Surrogate-model predictions

compound & space group & system & theory & remark & result \\
\hline
Hf1 O2 & P21/c & Ru diffusing interstitially, monoclinic, q = 0 & ML-predicted DFT-r2SCAN & - & migration barrier 2.54 eV \\
C1 Si1 & P63mc & diffusion of Si-site Au via Si vacancies, 4H, q = +1 & estimated DFT-HSE06 & - & migration barrier 4.55 eV \\
α-Al2O3 & - & Fe–Ti defect pair (FeAl–TiAl) & ML-estimated DFT-HSE06 & shallow levels aren't counted & transition level below conduction band (-2/-3) 0.31 eV \\
wurtzite AlN & P63mc & Si on N's site next to interstitial Cl & ML-predicted DFT-HSE06 & shallow levels aren't counted & transition level above valence band (+4/+2) 0.76 eV \\
Ga1 N1 & - & Be–N defect pair (Be_Ga–N_i) & estimated DFT-HSE06 & - & binding energy (positive if they attract) (Be_Ga(0) + N_i(+1) → Be_Ga–N_i(+1)) 2.21 eV \\
monoclinic ZrO2 & P21/c & O on Zr's site next to interstitial N & ML-estimated DFT-HSE06 & shallow levels aren't counted & transition level above valence band (-2/-3) 3.56 eV \\